Machine-learning estimates, not calculations

Formula & Theory & Remark & Result \\
\hline
Os(0001) on SrO(001) (rock salt structure) & estimated r²SCAN+rVV10 & this method failed a lab check: a work of adhesion's change between two substrates & interface separation energy 1.02 J/m^2 \\
TiH2(112)/Tm2O2S(01-11) interface & estimated r²SCAN+rVV10 & this method failed a lab check: work of separation & work of separation per unit area 1.67 J/m^2 \\